Properties predicted by machine learning:

crystal, theory, remark, ρ [g/cm^3]
glassy Si₂₆.₇B₁₂O₄₁.₁N₂₀.₂, ML-r2SCAN+rVV10, a learned potential made the glass, 2.3
glassy Lu₄₀.₄Ti₃.₅O₃₃.₁N₂₃, ML-r2SCAN+rVV10, a learned potential made the glass, 9.2